According to ML-DFT (r2SCAN), Ca3CoAs3 (P-1, #2) has a cohesive energy per atom of 3.82 eV atom⁻¹.